In0.75Ga0.25As/InAs0.25P0.75 on AlSb(110) by ML-HSE06+SOC (remark: this method failed a lab check) -> valence band step from InAs0.25P0.75 to In0.75Ga0.25As 0.24 eV
GaAs1−xSbx (x = 0.125)/Al0.1875Ga0.8125As0.625P0.375, (110) orientation, at the in-plane lattice constant of GaAs by ML-HSE06+SOC (remark: this method failed a lab check) -> valence band step from Al0.1875Ga0.8125As0.625P0.375 to GaAs0.875Sb0.125 0.45 eV
Ge/Si0.78125Ge0.21875 on Ge(110) by ML-HSE06+SOC (remark: this method failed a lab check) -> valence band step from Si0.78125Ge0.21875 to Ge 0.46 eV
In0.25Ga0.75As/In0.0625Al0.5Ga0.4375As on GaAs(001) by ML-HSE06+SOC (remark: this method failed a lab check) -> valence band step from In0.0625Al0.5Ga0.4375As to In0.25Ga0.75As 0.36 eV
GaSb/CdS0.625Te0.375 on GaSb(001) by ML-HSE06+SOC (remark: this method failed a lab check) -> valence band step from CdS0.625Te0.375 to GaSb 1.12 eV
GaP1−xSbx (x = 0.125)/HgxMg1−xS (x = 0.0625), (001) orientation, at the in-plane lattice constant of GaAs by ML-HSE06+SOC (remark: this method failed a lab check) -> valence band step from Hg0.0625Mg0.9375S to GaP0.875Sb0.125 2.15 eV
In0.0625Al0.4375Ga0.5P/GaAs, (110) orientation, at the in-plane lattice constant of AlAs0.5P0.5 by ML-HSE06+SOC (remark: this method failed a lab check) -> valence band step from GaAs to In0.0625Al0.4375Ga0.5P -0.79 eV
In0.5Ga0.5As0.3125Sb0.6875/In0.6875Al0.3125As0.375Sb0.625, (001) orientation, at the in-plane lattice constant of InAs by ML-HSE06+SOC (remark: this method failed a lab check) -> valence band step from In0.6875Al0.3125As0.375Sb0.625 to In0.5Ga0.5As0.3125Sb0.6875 0.13 eV
MgS1−xSex (x = 0.875)/AlxGa1−xSb (x = 0.1875), (001) orientation, at the in-plane lattice constant of InP by ML-HSE06+SOC (remark: this method failed a lab check) -> valence band step from Al0.1875Ga0.8125Sb to MgS0.125Se0.875 -2.49 eV
In0.8125Al0.1875P0.875Sb0.125/In0.3125Al0.6875P0.5625Sb0.4375, (110) orientation, at the in-plane lattice constant of InP by ML-HSE06+SOC (remark: this method failed a lab check) -> valence band step from In0.3125Al0.6875P0.5625Sb0.4375 to In0.8125Al0.1875P0.875Sb0.125 -0.22 eV
InAs/InxGa1−xP (x = 0.5), (001) orientation, at the in-plane lattice constant of GaAs by ML-HSE06+SOC (remark: this method failed a lab check) -> valence band step from In0.5Ga0.5P to InAs 0.81 eV
GaAs/In0.4375Al0.4375Ga0.125As0.375P0.125Sb0.5, (001) orientation, at the in-plane lattice constant of GaP by ML-HSE06+SOC (remark: this method failed a lab check) -> valence band step from In0.4375Al0.4375Ga0.125As0.375P0.125Sb0.5 to GaAs -0.60 eV
ZnxCd1−xSe (x = 0.375)/Zn0.125Mg0.875S0.375Se0.625, (001) orientation, at the in-plane lattice constant of Zn0.625Cd0.375Se by ML-HSE06+SOC (remark: this method failed a lab check) -> valence band step from Zn0.125Mg0.875S0.375Se0.625 to Zn0.375Cd0.625Se 0.94 eV
InxGa1−xP (x = 0.75)/InxGa1−xP (x = 0.4375), (110) orientation, at the in-plane lattice constant of GaAs by ML-HSE06+SOC (remark: this method failed a lab check) -> valence band step from In0.4375Ga0.5625P to In0.75Ga0.25P 0.13 eV
Mg0.1875Cd0.125Zn0.6875O/ZnO, (10−10) orientation, at the in-plane lattice constant of GaN by ML-HSE06+SOC (remark: this method failed a lab check) -> valence band step from ZnO to Mg0.1875Cd0.125Zn0.6875O -0.14 eV
Al0.4375Ga0.5625As0.625P0.375/InxGa1−xAs (x = 0.3125), (001) orientation, at the in-plane lattice constant of GaAs by ML-HSE06+SOC (remark: this method failed a lab check) -> valence band step from In0.3125Ga0.6875As to Al0.4375Ga0.5625As0.625P0.375 -0.49 eV